Machine-learning estimates, not calculations

compound & theory & remark & ideal work of separation [J/m2] \\
\hline
Zr$_3$O(10$\bar{1}$1) with a ScPd$_3$(100) overlayer & ML-predicted r2SCAN+rVV10 & - & 3.8 \\
Au(001)/AlF$_3$(11$\bar{2}$0) (rhombohedral trifluoride structure) & ML-predicted r2SCAN+rVV10 & this method failed a lab check: a work of adhesion's change between two substrates & 0.3 \\